Estimated by a model fitted to DFT

* fluorite ceric oxide, (Si_{O}–Sc_{Ce}) defect complex: estimated HSE (remark: shallow levels aren't counted) trap level Et − Ev (+1/+3) 2.29 eV
* wurtzite ZnO (P63mc), Ga on Zn's site next to Sn on Zn's site: ML-HSE complex binding energy for (Ga_{Zn}-Sn_{Zn})⁺² formed from Ga_{Zn}⁺¹ + Sn_{Zn}⁺¹ (isolated defects minus complex) -0.49 eV
* ordered ferroelectric Hf0.5Zr0.5O2 (No. 7), Ta interstitial migration, 3+ charge state: ML-estimated r²SCAN migration barrier 2.35 eV
* Ge (germanium), (Pd_{Ge}–Al_{Ge}) defect complex: ML-estimated HSE complex binding energy for (Al_{Ge}-Pd_{Ge})⁰ formed from Al_{Ge}⁻¹ + Pd_{Ge}⁺¹ (isolated defects minus complex) 0.6 eV
* GaN (gallium mononitride), (Cl_{i}–Y_{Ga}) defect complex: estimated HSE (remark: shallow levels aren't counted) trap level Et − Ev (0/+1) 2.3 eV
* β-Ga2O3 (C2/m), Mo on Ga's site next to Nb on Ga's site: ML-predicted HSE (remark: shallow levels aren't counted) trap level Et − Ev (+3/+4) 1.38 eV
* monoclinic hafnium(IV) oxide (No. 14), (V_{O}–N_{O}) defect complex: surrogate HSE complex binding energy for Fermi level at the host's own trapped hole's level (isolated defects minus complex) -1.52 eV
* h-boron nitride (No. 194), (V_{B}–Re_{B}) defect complex: estimated HSE (remark: shallow levels aren't counted) trap level Et − Ev (-2/-1) 4.56 eV
* beta-trisilicon tetranitride, (Be_{Si}–B_{Si}) defect complex: ML-HSE complex binding energy for (B_{Si}-Be_{Si})⁰ formed from B_{Si}⁰ + Be_{Si}⁰ (isolated defects minus complex) 0.95 eV
* corundum (aluminum(III) oxide), (Si_{Al}–Li_{Al}) defect complex: ML-estimated HSE complex binding energy for (Li_{Al}-Si_{Al})⁺¹ formed from Li_{Al}⁰ + Si_{Al}⁺¹ (isolated defects minus complex) 0.48 eV
* hafnon (hafnium(IV) silicate), (V_{O}–Ag_{Si}) defect complex: ML-HSE complex binding energy for neutral pair from neutral constituents (isolated defects minus complex) 6.89 eV
* monoclinic zirconium(IV) oxide, (C_{i}–Mn_{Zr}) defect complex: ML-predicted HSE (remark: shallow levels aren't counted) trap level Et − Ev (-2/-1) 3.77 eV